Predictions of a model fitted to DFT for possibly hypothetical materials (not simulated directly):

Within ML-DFT (r2SCAN), Bi/ZrO2 (remark: a learned potential made the glass) is found to have an unrelaxed W_sep of 0.17 J m-2.